Mg2AlF7 [P21/c, #14] by ML-r2SCAN shifted to the HSE06 gap → estimated onset above band gap 0.19 eV
Sr9Ta2NbO18 [R3m, #160] by ML-HSE06 hybrid DFT → estimated least direct gap 1.8 eV
Sn2Ta6O19 [P63/mcm, #193] by ML-r2SCAN meta-GGA → electron mass (in the ab plane) 1.0 m_e
Ta2Nb5Ga [I4/mmm, #139] by ML-r2SCAN meta-GGA → Young's modulus 131 GPa